Machine-learning estimates for known or invented materials

| Formula | Symmetry | Theory | Formation energy [eV per atom] |
|---|---|---|---|
| LaOsIrB2 | I-4m2 | ML-r2SCANh | -0.69 |
| CaMg3B8O20 | P-6m2 | ML-HSE06 | -2.25 |
| Sn2Ir5PdB2 | P4/mbm | ML-r²SCAN | -0.18 |
| Rh3In2S2 | P-3m1 | ML-r²SCAN | -0.57 |